Machine-learning estimates for known or invented materials (not calculations):

compound  functional  remark  estimated Tauc gap [eV]
amorphous Al56Y23Te21 oxide  ML-r2SCAN with HSE06's shift  a learned potential made the glass; this method failed a lab check  4.34
amorphous As<sub>46</sub>Se<sub>37</sub>Ge<sub>17</sub>  ML-r2SCAN with HSE06's shift  a learned potential made the glass; this method failed a lab check  1.18
amorphous Sb24Si7Se69  ML-r2SCAN with HSE06's shift  a learned potential made the glass; this method failed a lab check  1.40
amorphous Al<sub>0.54</sub>Hf<sub>0.46</sub>O<sub>0.58</sub>N<sub>0.77</sub>  ML-r2SCAN with HSE06's shift  a learned potential made the glass; this method failed a lab check  3.61
amorphous Y<sub>2</sub>O<sub>3</sub>-SrO-PbO (30.7 mol% Y<sub>2</sub>O<sub>3</sub> and 27.5 mol% PbO, balance SrO)  ML-r2SCAN with HSE06's shift  a learned potential made the glass; this method failed a lab check  3.16
amorphous Ge<sub>50</sub>As<sub>29</sub>S<sub>17</sub>Sb<sub>4</sub>  ML-r2SCAN with HSE06's shift  a learned potential made the glass; this method failed a lab check  0.44
amorphous B66Al34 oxynitride with 23% N  ML-r2SCAN with HSE06's shift  a learned potential made the glass; this method failed a lab check  5.56
amorphous Sn<sub>40</sub>Ge<sub>38</sub>Te<sub>22</sub>  ML-r2SCAN with HSE06's shift  a learned potential made the glass; this method failed a lab check  0.27
amorphous Si<sub>0.81</sub>B<sub>0.1</sub>Mg<sub>0.09</sub>O<sub>1.47</sub>N<sub>0.26</sub>  ML-r2SCAN with HSE06's shift  a learned potential made the glass; this method failed a lab check  6.07
amorphous Te<sub>63</sub>As<sub>24</sub>Sb<sub>9</sub>Se<sub>4</sub>  ML-r2SCAN with HSE06's shift  a learned potential made the glass; this method failed a lab check  0.62
amorphous Si<sub>0.88</sub>B<sub>0.12</sub>O<sub>1.46</sub>N<sub>0.32</sub>  ML-r2SCAN with HSE06's shift  a learned potential made the glass; this method failed a lab check  5.89
amorphous Ge33As24S30Se13  ML-r2SCAN with HSE06's shift  a learned potential made the glass; this method failed a lab check  1.19
amorphous La37Au23Li21Hf19 oxide  ML-r2SCAN with HSE06's shift  a learned potential made the glass; this method failed a lab check  3.82
amorphous Hf42Zr30Bi28 oxide  ML-r2SCAN with HSE06's shift  a learned potential made the glass; this method failed a lab check  3.97
amorphous SiO<sub>2</sub>-Al<sub>2</sub>O<sub>3</sub>-MgO (18.3 mol% Al<sub>2</sub>O<sub>3</sub> and 16.6 mol% MgO, balance SiO<sub>2</sub>)  ML-r2SCAN with HSE06's shift  a learned potential made the glass; this method failed a lab check  6.29
amorphous B67Na33 oxide  ML-r2SCAN with HSE06's shift  a learned potential made the glass; this method failed a lab check  6.67
amorphous Al45Si33Ca22 oxide  ML-r2SCAN with HSE06's shift  a learned potential made the glass; this method failed a lab check  6.20
amorphous As38Ga32Se30  ML-r2SCAN with HSE06's shift  a learned potential made the glass; this method failed a lab check  1.25
amorphous Ge15In8Se60Sr17  ML-r2SCAN with HSE06's shift  a learned potential made the glass; this method failed a lab check  1.95
amorphous Se<sub>45</sub>Ge<sub>38</sub>Sb<sub>17</sub>  ML-r2SCAN with HSE06's shift  a learned potential made the glass; this method failed a lab check  0.69
amorphous HfO<sub>2</sub>/La<sub>2</sub>O<sub>3</sub>-doped ZrO<sub>2</sub> (13.2 mol% HfO<sub>2</sub> and 9.9 mol% La<sub>2</sub>O<sub>3</sub>)  ML-r2SCAN with HSE06's shift  a learned potential made the glass; this method failed a lab check  5.18
amorphous Si64B28Mg8 oxynitride with 43% N  ML-r2SCAN with HSE06's shift  a learned potential made the glass; this method failed a lab check  5.24
amorphous Sc<sub>2</sub>O<sub>3</sub>-doped SiO<sub>2</sub> (5.3 mol% Sc<sub>2</sub>O<sub>3</sub>)  ML-r2SCAN with HSE06's shift  a learned potential made the glass; this method failed a lab check  6.61
amorphous Te31As69  ML-r2SCAN with HSE06's shift  a learned potential made the glass; this method failed a lab check  0.70
amorphous SiO<sub>2</sub>-P<sub>2</sub>O<sub>5</sub>-Al<sub>2</sub>O<sub>3</sub> (20.3 mol% P<sub>2</sub>O<sub>5</sub> and 6.3 mol% Al<sub>2</sub>O<sub>3</sub>, balance SiO<sub>2</sub>)  ML-r2SCAN with HSE06's shift  a learned potential made the glass; this method failed a lab check  7.64
amorphous Si<sub>0.5</sub>Al<sub>0.33</sub>Ca<sub>0.17</sub>O<sub>0.19</sub>N<sub>0.98</sub>  ML-r2SCAN with HSE06's shift  a learned potential made the glass; this method failed a lab check  4.43
amorphous Ta<sub>2</sub>O<sub>5</sub>-SrO (40 mol% SrO, balance Ta<sub>2</sub>O<sub>5</sub>)  ML-r2SCAN with HSE06's shift  a learned potential made the glass; this method failed a lab check  4.81
amorphous SiO<sub>2</sub>-Y<sub>2</sub>O<sub>3</sub>-Al<sub>2</sub>O<sub>3</sub> (21.1 mol% Y<sub>2</sub>O<sub>3</sub> and 19.7 mol% Al<sub>2</sub>O<sub>3</sub>, balance SiO<sub>2</sub>)  ML-r2SCAN with HSE06's shift  a learned potential made the glass; this method failed a lab check  6.36
amorphous S<sub>91</sub>As<sub>5</sub>P<sub>4</sub>  ML-r2SCAN with HSE06's shift  a learned potential made the glass; this method failed a lab check  2.49
amorphous Hf<sub>0.82</sub>Zr<sub>0.1</sub>Si<sub>0.08</sub>O<sub>2</sub>  ML-r2SCAN with HSE06's shift  a learned potential made the glass; this method failed a lab check  5.45
amorphous Hf83Pd17 oxide  ML-r2SCAN with HSE06's shift  a learned potential made the glass; this method failed a lab check  3.96
amorphous HfO<sub>2</sub>-Nb<sub>2</sub>O<sub>5</sub>-La<sub>2</sub>O<sub>3</sub>-Y<sub>2</sub>O<sub>3</sub> (21.9 mol% Nb<sub>2</sub>O<sub>5</sub>, 7.9 mol% La<sub>2</sub>O<sub>3</sub> and 2.6 mol% Y<sub>2</sub>O<sub>3</sub>, balance HfO<sub>2</sub>)  ML-r2SCAN with HSE06's shift  a learned potential made the glass; this method failed a lab check  4.45